Estimates from a network trained on simulations for materials that may not exist.

formula, space group, system, theory, remark, result
Sr7Hf(BO3)6, R-3, "Gd on Sr's site, in the growth that favours it most", ML-r²SCAN with HSE06 band edges, further charges may be stable, defect formation energy at mid-gap -0.9 eV
Ba2ScSbO6, P2_1/c, "O vacancy, in the growth that favours it most", ML-r²SCAN with HSE06 band edges, further charges may be stable, defect formation energy at mid-gap 1.5 eV
TlLuTe2, R-3m, "I atom occupying a Te lattice site, in the growth that favours it most", ML-r²SCAN+rVV10 with HSE06 band edges, further charges may be stable, defect formation energy at mid-gap 1.2 eV
Ag2S3, Fdd2, Br on S's site, "an ML model of the study of a defect (r²SCAN+rVV10, against HSE06's band edges)", further charges may be stable, defect formation energy at mid-gap under the most favorable growth conditions 0.7 eV
Al4C3, R-3m, "interstitial Cu atom, in the growth that favours it most", ML-r²SCAN with HSE06 band edges, further charges may be stable, defect formation energy at mid-gap 2.8 eV
CdAlAsSe, R3m, "N atom occupying a Se lattice site, in the growth that favours it most", ML-r²SCAN+rVV10 with HSE06 band edges, further charges may be stable, defect formation energy at mid-gap 2.8 eV
GaN, F-43m, "interstitial N, in the growth that favours it most", ML-r²SCAN with HSE06 band edges, further charges may be stable, defect formation energy at mid-gap 5.6 eV
NaSi, C2/c, "As on Si's site, in the growth that favours it most", ML-r²SCAN with HSE06 band edges, further charges may be stable, defect formation energy at mid-gap 1.2 eV
SrHfN2, R-3m, "Zn on Sr's site, in the growth that favours it most", ML-r²SCAN with HSE06 band edges, further charges may be stable, defect formation energy at mid-gap 1.8 eV
WMo2Te6, Cmcm, "La atom occupying a Te lattice site, in the growth that favours it most", ML-r²SCAN with HSE06 band edges, further charges may be stable, defect formation energy at mid-gap 2.9 eV
AlSb, -, "O atom occupying a Sb lattice site, in the growth that favours it most", ML-r²SCAN+rVV10 with HSE06 band edges, further charges may be stable, defect formation energy at mid-gap 3.4 eV
Sc6SeO12, R-3, "Sc antisite on the Se site, in the growth that favours it most", ML-r²SCAN with HSE06 band edges, further charges may be stable, defect formation energy at mid-gap 1.8 eV
ordered Sr0.5Ca0.5Ti2O5, R-3, "O interstitial, in the growth that favours it most", ML-r²SCAN with HSE06 band edges, further charges may be stable, defect formation energy at mid-gap 2.1 eV
ordered Mg0.2Zn0.8Se, I-4, Al atom occupying a Mg lattice site, "an ML model of the study of a defect (r²SCAN, against HSE06's band edges)", further charges may be stable, defect formation energy at mid-gap under the most favorable growth conditions -0.4 eV
Ca5MgTe6, C2/m, "Nd on Ca's site, in the growth that favours it most", ML-r²SCAN+rVV10 with HSE06 band edges, further charges may be stable, defect formation energy at mid-gap -0.4 eV
Sr3Al2N4, C2/c, "Al interstitial, in the growth that favours it most", ML-r²SCAN with HSE06 band edges, further charges may be stable, defect formation energy at mid-gap 3.7 eV
Hf7SnO16, P2, N atom occupying an O lattice site, "an ML model of the study of a defect (r²SCAN, against HSE06's band edges, with one trapped carrier's self-interaction removed)", further charges may be stable, defect formation energy at mid-gap under the most favorable growth conditions 2.6 eV
MgGeO3, Cmcm, interstitial H atom, "an ML model of the study of a defect (r²SCAN, against HSE06's band edges)", further charges may be stable, defect formation energy at mid-gap under the most favorable growth conditions 0.6 eV
ZnGe3O8, P2, "Te on O's site, in the growth that favours it most", ML-r²SCAN with HSE06 band edges, further charges may be stable, defect formation energy at mid-gap 4.3 eV
GaAl2P3, Cc, Sb atom occupying a P lattice site, "an ML model of the study of a defect (r²SCAN, against HSE06's band edges, with one trapped carrier's self-interaction removed)", further charges may be stable, defect formation energy at mid-gap under the most favorable growth conditions 0.7 eV
AgGaS2, I-42d, "Si atom occupying a Ga lattice site, in the growth that favours it most", ML-r²SCAN with HSE06 band edges, further charges may be stable, defect formation energy at mid-gap 0.3 eV
LiTbSe2, Cmcm, "Li vacancy, in the growth that favours it most", ML-r²SCAN+rVV10 with HSE06 band edges, further charges may be stable, defect formation energy at mid-gap 0.4 eV
MgHgZn2Te4, I-42m, interstitial Na, "an ML model of the study of a defect (r²SCAN+rVV10, against HSE06's band edges)", further charges may be stable, defect formation energy at mid-gap under the most favorable growth conditions 1.0 eV
LiGaS2, I-42d, "Li antisite on the Ga site, in the growth that favours it most", ML-r²SCAN with HSE06 band edges, further charges may be stable, defect formation energy at mid-gap 1.2 eV
Zn2BeO3, P4_2/mnm, "Be antisite on the Zn site, in the growth that favours it most", ML-r²SCAN with HSE06 band edges, further charges may be stable, defect formation energy at mid-gap 0.4 eV
K3TaTe4, P-31m, "K vacancy, in the growth that favours it most", ML-r²SCAN+rVV10 with HSE06 band edges, further charges may be stable, defect formation energy at mid-gap 0.5 eV
Cu4Al2Si2O11, C2, "Al vacancy, in the growth that favours it most", ML-r²SCAN with HSE06 band edges, further charges may be stable, defect formation energy at mid-gap 4.0 eV
CdSb2, I4122, interstitial H, "an ML model of the study of a defect (r²SCAN+rVV10, against HSE06's band edges)", further charges may be stable, defect formation energy at mid-gap under the most favorable growth conditions 1.1 eV
Ag2Al2TeSe3, C2, "N on Te's site, in the growth that favours it most", ML-r²SCAN+rVV10 with HSE06 band edges, further charges may be stable, defect formation energy at mid-gap 2.3 eV
SnS, Cmcm, interstitial N atom, "an ML model of the study of a defect (r²SCAN+rVV10, against HSE06's band edges)", further charges may be stable, defect formation energy at mid-gap under the most favorable growth conditions 2.5 eV
Ba2Mg3F10, C2/m, "O atom occupying a F lattice site, in the growth that favours it most", ML-r²SCAN with HSE06 band edges, further charges may be stable, defect formation energy at mid-gap 1.4 eV
Pb2SeO, Pmc2_1, Li atom occupying a Pb lattice site, "an ML model of the study of a defect (r²SCAN+rVV10, against HSE06's band edges)", further charges may be stable, defect formation energy at mid-gap under the most favorable growth conditions 0.5 eV